Predictions of a model fitted to DFT for known or invented materials.

Sr4RhGa3 (space group Pmm2), neutral Ga vacancy, Ga-rich
functional: ML-r²SCAN
defect formation energy: 1.25 eV